Predictions of a model fitted to DFT for known or invented materials (not calculations)

Crystal & Symmetry & Case & Method & Remark & Result \\
\hline
SiGe (001)–ZrRuSi interface & - & - & ML-r2SCAN with HSE06 band edges & this method failed a lab check & n-type Schottky barrier height 0.50 eV \\
grossular (Ca$_3$Al$_2$Si$_3$O$_{12}$) & - & Be atom occupying an Al lattice site (BeAl) & ML-r2SCAN with HSE06 band edges & further charges may be stable & acceptor level (-1/0) above E$_v$ 1.85 eV \\
glassy indium-tellurium-sulfur (36 at.% In, 31 at.% Te and 33 at.% S) & - & - & ML-r2SCAN+rVV10 & a learned potential made the glass & formation energy per atom (E$_{form}$) -0.42 eV atom⁻¹ \\
amorphous Ga56Al44 oxynitride with 16% N & - & - & an ML model of a learned potential & - & ρ$_{mass}$ 3.77 g cm⁻³ \\
Ca$_4$Ga$_5$CuGe$_2$As$_4$ & No. 6 & - & ML-r2SCAN & - & plasma frequency 1.61 eV \\
ZrRh$_2$In$_2$ & No. 164 & - & ML-r2SCAN & - & plasma frequency 4.64 eV \\
CuGe12Si16P3 & P1 & interstitial H & an ML model of the study of a defect (r2SCAN, against HSE06's band edges) & further charges may be stable & defect formation energy (DFE) with E$_F$ at the center of the band gap, under defect-favoring growth conditions 1.24 eV \\
HfTi$_{12}$N$_{10}$ & No. 47 & - & ML-r2SCAN & - & intrinsic resistivity at 300 K 48 micro-ohm cm \\
P63/mmc Nb2AlC(10-10) on I4/mmm Li2CN2(101) & - & - & ML-r2SCAN+rVV10 with HSE06 band edges & this method failed a lab check & n-type Schottky barrier height 2.12 eV \\
amorphous Si47Al39La14 oxynitride with 27% N & - & - & ML-r2SCAN & a learned potential made the glass & formation energy per atom (ΔE$_f$) -2.57 eV atom⁻¹ \\
Mg6ZnBi & Amm2 & - & ML-HSE06 & - & estimated band gap 0.00 eV \\
lanthanum hexaboride (LaB$_6$) & No. 221 & (111) surface & ML-r2SCAN & - & γ$_{surf}$ 1.54 J m⁻² \\
Sr$_2$Ag$_2$SeS$_2$ & No. 12 & - & ML-r2SCAN+rVV10 & - & estimated band gap 1.36 eV \\
Th$_2$Al$_3$Si & No. 174 & Al diffusing interstitially, path: the easiest & ML-r2SCAN on a learned potential's paths & - & barrier height for migration 0.53 eV \\
OsO2 & Pa-3 & (100) surface & ML-r2SCAN & - & workfunction 5.16 eV \\
glassy Si$_{22.1}$Sr$_{20.4}$O$_{43.1}$N$_{14.4}$ & - & - & an ML model of a learned potential & - & ρ$_{mass}$ 3.66 g cm⁻³ \\
Ba$_{0.5}$Pb$_{0.5}$TiO$_3$/PbZr$_{0.5}$Hf$_{0.5}$O$_3$, strained to PbSnO$_3$ (001) & - & - & an ML model of a dielectric-dependent hybrid + spin-orbit coupling & this method failed a lab check & ΔE$_v$ (Ba$_{0.5}$Pb$_{0.5}$TiO$_3$ relative to PbZr$_{0.5}$Hf$_{0.5}$O$_3$) -0.10 eV \\
RuMo$_8$S$_{15}$ & No. 8 & - & ML-HSE06 & - & estimated band gap 0.70 eV \\
LaBiAl$_2$O$_6$ & No. 146 & neutral O vacancy (VO), O-rich limit & ML-r2SCAN & - & formation energy 5.46 eV \\
Sc$_2$ZrAl$_2$ & No. 63 & - & ML-r2SCAN & - & K$_0$ 84 GPa \\
Pm$\bar{3}$m ZrIr$_3$ (110) on P6$_3$/mmc InGaO$_3$ (11$\bar{2}$0) & - & - & ML-r2SCAN+rVV10 with HSE06 band edges & this method failed a lab check & n-type Schottky barrier height 0.17 eV \\
orthorhombic indium vanadate & - & F atom occupying an O lattice site (F$_{\mathrm{O}}$) & ML-HSE06 & further charges may be stable & acceptor level (-1/0) above E$_v$ 4.45 eV \\
Hf$_3$Ni electrode on a-SiO$_2$ & - & - & ML-r2SCAN & a learned potential made the glass & work per unit area to separate the interface without relaxation 3.07 J m⁻² \\
amorphous SiO$_2$/HfO$_2$ interface modified by an oxide layer of 50 at.% Nd and 50 at.% Ta on a cation basis & - & - & ML-r2SCAN & a learned potential made the glass; this method failed a lab check; the HfO2 is largely crystalline & ΔV$_{th}$ -0.300 V \\
Ta$_4$ZnNi$_5$SbSe$_9$ & No. 216 & - & ML-r2SCAN & - & K$_0$ 87 GPa \\
AlCr$_2$NS$_3$ & No. 8 & - & ML-r2SCAN+U & without LO-TO splitting & highest phonon wavenumber at q = 0 (without LO–TO splitting) 660 cm-1 \\
LaYTl$_2$Se$_6$ & No. 4 & - & ML-r2SCAN & - & ε$_∞$ (r2SCAN) 9.4 \\
magnesium aluminum hydride (MgAl$_2$H$_8$) & No. 164 & - & ML-r2SCAN+rVV10 & - & conduction-band effective mass 0.59 m₀ \\
Y$_2$MgOsO$_6$ & No. 14 & - & ML-r2SCAN & - & K$_0$ 175 GPa \\
Zr4Nb2Ga3C3 & C2/c & (11-1) surface & ML-r2SCAN & - & workfunction 3.56 eV \\
TiS2O8 & C2/c & - & ML-HSE06 & without LO-TO splitting & highest phonon wavenumber at q = 0 (without LO–TO splitting) 1391 cm-1 \\
TcC$_4$H$_6$S$_4$ & No. 12 & - & ML-r2SCAN+rVV10 & - & formation energy from the elements -0.13 eV atom⁻¹ \\